Estimates, from a fitted model

For each compound: ML-estimated highest zone-centre phonon frequency [wavenumbers]; ML-estimated volume per atom [Å³]; ML-estimated enthalpy of formation ΔH_f [eV/atom]
Pb0.8C0.2SO4: 1453 13.38 -1.53
Li$_2$Mn$_3$Ga$_{0.9}$Al$_{0.1}$O$_8$: 672 9.84 -2.14
NaHfNO: 628 12.52 -2.27
GaAs$_{0.94}$Bi$_{0.06}$ (space group F$\bar{4}$3m, cubic): 270 23.1 -0.38
barium gadolinium fluoride (Ba$_3$GdF$_9$): 415 16.95 -4.25
gadolinium manganese iodide (Gd$_2$MnI$_2$) (space group P$\bar{3}$m1, trigonal): 199 31.5 -1.03
Sr$_2$CaSbN (space group P2$_1$/m, monoclinic): 329 26.4 -1.12
intermetallic K$_3$Sn: 140 44.1 -0.22
cerium cobalt lanthanum arsenide (Ce$_{0.2}$Co$_{1.98}$La$_{0.8}$As$_2$): 270 17.31 -0.80
TiFeBi0.95Nd0.05PbO6: 706 12.92 -1.99